Surrogate-model predictions

| crystal | functional | remark | work per unit area to separate the interface into two free surfaces [J/m^2] |
|---|---|---|---|
| film of hexagonal Zr (0001) on tetragonal FeNi (001) | ML-r²SCAN+rVV10 | - | 3.88 |
| film of cubic Mo<sub>3</sub>Ga (110) on tetragonal CuBS<sub>2</sub> (101) | ML-r²SCAN+rVV10 | this method failed a lab check: work of separation | 3.14 |